# ML estimates for real and hypothetical materials

crystal; space group; system; method; remark; result
Sb16Si2Te73S9 glass; -; -; ML-r2SCAN+rVV10; a learned potential made the glass; mass density (ρ) 5.52 g cm⁻³
SrZr2NiSn2Ir2; P4/mmm; -; ML-DFT-r2SCAN; -; elastic shear modulus 46.7 GPa
Mn2ZrN; Immm; -; ML-DFT-r2SCAN; -; predicted band-gap energy 0.00 eV
MgFe2AlSi; Amm2; -; ML-DFT-r2SCAN; -; bulk modulus B 107 GPa
Ni(111) on CaTiO3(100) (orthorhombic perovskite structure); -; -; ML-r2SCAN+rVV10 with HSE06 band edges; -; n-type SBH 0.24 eV
MnRuOsSn; F-43m; -; ML-DFT-r2SCAN; -; predicted band-gap energy 0.00 eV
GaCoTeO6; P312; Ga vacancy hopping, ion charge: 3, path: the easiest; ML-HSE06 on a learned potential's paths; -; E_m 2.46 eV
4H-SiC with a Nb0.8Ba0.2O2.2 overlayer; -; -; ML-r2SCAN with hybrid band edges; "a learned potential made the glass; this method failed a lab check"; conduction band discontinuity ΔE_c (positive if higher in Nb0.8Ba0.2O2.2) -0.16 eV
Cd(0001) on Ti-ended Ti2AlC(0001) (211 MAX structure); -; -; ML-r2SCAN+rVV10; this method failed a lab check; interface separation energy 2.97 J m⁻²
monolayer phosphorene on Fe(110); -; -; ML-r2SCAN+rVV10 with HSE06 band edges; this method failed a lab check; n-type SBH 0.60 eV
Li2Sc10NbIn9Sn; Pm; -; ML-DFT-r2SCAN; -; elastic shear modulus 38.5 GPa
film of In(101) on SrBi2Ta2O9(100); -; -; ML-r2SCAN+rVV10; this method failed a lab check; work of separation per unit area 0.96 J m⁻²